Estimates from a network trained on simulations for real and hypothetical materials (not simulated directly).

When CaSrBN<sub>2</sub>I (space group R3m) (at 300 K) is calculated with ML-r2SCAN, the isotopically pure lattice thermal conductivity is 3.7 W/(m K).
When a Rh-for-Cu substitution in Cu<sub>3</sub>PSe<sub>2</sub>S<sub>2</sub> (space group Pmn2<sub>1</sub>) is calculated with an ML model of the study of a defect (r2SCAN, against HSE06's band edges) (remark: further charges may be stable), the defect formation enthalpy at mid-gap E<sub>F</sub> under the growth conditions most favourable to the defect is 2.38 eV.